ML-r2SCAN+rVV10 gives tellurium disulfide (TeS2) in C2 (absolute temperature 300 K) a lattice thermal conductivity of 2.18 W/(m K). ML-r2SCAN+rVV10 predicts that Zn6Se7 in C2/c (at 300 K) has a lattice thermal conductivity of 5.1 W/(m K). ML-r2SCAN meta-GGA predicts that PbCoCl4 in I4/mcm (absolute temperature 300 K) has a lattice thermal conductivity of 0.75 W/(m K). ML-r2SCAN meta-GGA gives Ac3Si2O8F in C2/c (at 300 K) a lattice thermal conductivity of 1.76 W/(m K). ML-r2SCAN meta-GGA gives ZnCdSb2O7 in C2/m (absolute temperature 300 K) a lattice thermal conductivity of 4.8 W/(m K). ML-r2SCAN meta-GGA gives MgCdO2 in R-3m (absolute temperature 300 K) a lattice thermal conductivity of 9.0 W/(m K). ML-r2SCAN meta-GGA gives Cu2HgSiSe2S2 in C2 (absolute temperature 300 K) a lattice thermal conductivity of 1.31 W/(m K). ML-r2SCAN meta-GGA gives MgSnTeO6 in P42nm (absolute temperature 300 K) a lattice thermal conductivity of 22.5 W/(m K). ML-r2SCAN meta-GGA predicts that okayamalite (Ca2SiB2O7) (absolute temperature 300 K) has a lattice thermal conductivity of 9.7 W/(m K). ML-r2SCAN+U predicts that SrCrB3O7 in Cmme (absolute temperature 300 K) has a lattice thermal conductivity of 12.8 W/(m K). ML-r2SCAN meta-GGA gives Tl2VSn2PO10 in P21 (absolute temperature 300 K) a lattice thermal conductivity of 0.77 W/(m K). ML-r2SCAN+rVV10 gives TlBaPS4 in P21/m (absolute temperature 300 K) a lattice thermal conductivity of 0.55 W/(m K). ML-r2SCAN meta-GGA gives BiMg2O2(AsO4) in Pnma (absolute temperature 300 K) a lattice thermal conductivity of 3.41 W/(m K). ML-r2SCAN meta-GGA gives LaGeSbO6 in P312 (absolute temperature 300 K) a lattice thermal conductivity of 8.9 W/(m K). ML-r2SCAN meta-GGA predicts that Cs3La2Bi4BrO10 in R3m (absolute temperature 300 K) has a lattice thermal conductivity of 1.22 W/(m K). ML-r2SCAN meta-GGA gives Hf2Mg3ZnO8 in Pbca (absolute temperature 300 K) a lattice thermal conductivity of 4.8 W/(m K). ML-r2SCAN meta-GGA predicts that SrVGeAsO8 in P21/m (at 300 K) has a lattice thermal conductivity of 3.34 W/(m K). ML-r2SCAN meta-GGA predicts that Sr2BeSi2O7 in C2/c (absolute temperature 300 K) has a lattice thermal conductivity of 4.4 W/(m K). ML-r2SCAN+rVV10 gives Ga2Se5 in Pnnm (at 300 K) a lattice thermal conductivity of 3.12 W/(m K). ML-r2SCAN+U predicts that Ba2MnO4 in I4/mmm (absolute temperature 300 K) has a lattice thermal conductivity of 6.6 W/(m K). ML-r2SCAN meta-GGA predicts that Sr3Ga2P4 in C2/c (absolute temperature 300 K) has a lattice thermal conductivity of 2.42 W/(m K). ML-r2SCAN meta-GGA predicts that AlRuTaO6 in P42nm (at 300 K) has a lattice thermal conductivity of 12.4 W/(m K). ML-r2SCAN meta-GGA predicts that KAl2Ga2AsO10 in Pbca (absolute temperature 300 K) has a lattice thermal conductivity of 2.18 W/(m K). ML-r2SCAN+rVV10 gives In3AlSb4 in I-42m (at 300 K) a lattice thermal conductivity of 11.8 W/(m K).